Output of a DFT surrogate (not simulated directly).

Q: What does ML-r²SCAN with HSE06 band edges give for Ta5B6 on N-terminated diamond(110) (remark: this method failed a lab check)?
A: The electron injection barrier is 2.6 eV.

Q: What does ML-r²SCAN with HSE06 band edges give for MgY/AlAs(110) (remark: this method failed a lab check)?
A: The electron injection barrier is 0.6 eV.

Task: estimate the ML-r²SCAN with HSE06 band edges result for CaAl2/4H-SiC(0001) (remark: this method failed a lab check).
Answer: electron injection barrier 1.2 eV

Task: estimate the ML-r²SCAN with HSE06 band edges result for NbRh/AlSb(001) (remark: this method failed a lab check).
Answer: electron injection barrier 1.0 eV

Q: What does ML-r²SCAN with HSE06 band edges give for Au/AlN(0001) (remark: this method failed a lab check)?
A: The electron injection barrier is 2.5 eV.

Task: estimate the ML-r²SCAN with HSE06 band edges result for HfAl3/Ge(100) (remark: this method failed a lab check).
Answer: electron injection barrier 0.4 eV

Q: What does ML-r²SCAN with HSE06 band edges give for CuS/GaN(000-1) (remark: this method failed a lab check)?
A: The electron injection barrier is 2.0 eV.

Task: estimate the ML-r²SCAN with HSE06 band edges result for Cr3Ge on c-BN(001) (remark: this method failed a lab check).
Answer: electron injection barrier 3.3 eV

Task: estimate the ML-r²SCAN with HSE06 band edges result for Yb3Si5/c-BN(001) (remark: this method failed a lab check).
Answer: electron injection barrier 3.3 eV

Task: estimate the ML-r²SCAN with HSE06 band edges result for RhGe/BeTe(001) (remark: this method failed a lab check).
Answer: electron injection barrier 2.0 eV

Q: What does ML-r²SCAN with HSE06 band edges give for VFe on 3C-SiC(001) (remark: this method failed a lab check)?
A: The electron injection barrier is 0.4 eV.

Q: What does ML-r²SCAN with HSE06 band edges give for CoSi/β-Ga2O3(-201) (remark: this method failed a lab check)?
A: The electron injection barrier is 0.0 eV.

Q: What does ML-r²SCAN with HSE06 band edges give for Zr2Ag/ZnSe(110) (remark: this method failed a lab check)?
A: The electron injection barrier is 0.5 eV.

Q: What does ML-r²SCAN with HSE06 band edges give for Nb5Si3 on SiGe(110) (remark: this method failed a lab check)?
A: The electron injection barrier is 0.6 eV.

Task: estimate the ML-r²SCAN with HSE06 band edges result for Ta2B/6H-SiC(0001) (remark: this method failed a lab check).
Answer: electron injection barrier 0.8 eV

Q: What does ML-r²SCAN with HSE06 band edges give for MgLa/AlP(001) (remark: this method failed a lab check)?
A: The electron injection barrier is 0.2 eV.